P₂Pt₃Se₈ in P-3m1 was studied in ML-r2SCAN+rVV10, where its modulus of elasticity in shear equals 11 GPa.
Ba4Sr3Ca in C2/m was studied in ML-r2SCAN, where its predicted bandgap equals 0.0 eV.
Within ML-HSE06, on the structure from r2SCAN, ThGeO4 in I41/amd is found to have an optical dielectric constant ε∞ calculated with HSE06 of 3.6.
Within ML-r2SCAN+rVV10 with HSE06 band edges, the cubic GaSb(110)/cubic SrN₂O₆(110) interface is found to have a valence-band edge of GaSb above that of SrN₂O₆ of 5.0 eV.
A neutral vacancy on the O sublattice (V_O) in BaGe₃Hf₂Na₆O₁₄ in Pca2₁ (O-rich) was studied in ML-r2SCAN, where its E_form equals 3.8 eV.
Mg₂Ir₄Pd₁₃Au₄ intermetallic in Cm was studied in ML-r2SCAN, where its formation energy per atom equals -0.1 eV per atom.
The (121) surface of V3Ge in P42/n was studied in ML-r2SCAN, where its work function φ equals 4.1 eV.
Within ML-r2SCAN, indium molybdenum oxide (InMoO₃) in Pc is found to have a modulus of elasticity in shear of 64 GPa.
Within ML-r2SCAN+rVV10, Y₃Ni₃Bi intermetallic in P6₃/m is found to have a modulus of elasticity in shear of 31 GPa.
the SrSnO₃/SrₓCa₁₋ₓZrO₃ (x = 0.5) heterojunction on Ca₀.₅Pb₀.₅Sn₀.₅Ti₀.₅O₃(001) was studied in an ML model of a dielectric-dependent hybrid + spin-orbit coupling (remark: this method failed a lab check), where its conduction-band edge of Sr₀.₅Ca₀.₅ZrO₃ above that of SrSnO₃ equals 1.7 eV.
lanthanum gold gallium selenide (La₂AuGaSe₅) in P1 was studied in ML-r2SCAN+rVV10, where its average electron effective mass equals 0.6 m_0.
Within ML-HSE06, gallium bismuth phosphide (Ga₅BiP₄) in Pmn2₁ is found to have a predicted bandgap of 0.5 eV.
Co₂Ge₈La₂Y₂Zn in Cmmm was studied in ML-r2SCAN, where its predicted bandgap equals 0.0 eV.
Ge and Ni on each other's sites in Ge₂NiO₆ in Pnnm (charge: 0) was studied in ML-r2SCAN+rVV10, where its total energy change on exchanging the positions of two nearby atoms equals 0.1 eV.
Ag₂La₂O₂STe in P4mm was studied in ML-r2SCAN, where its static k value equals 22.
Within ML-r2SCAN, quasi-harmonic to first order, Pd₅Ga₆ intermetallic in P-3m1 is found to have an average linear CTE at 300 K (r2SCAN) of 16 ppm/°C.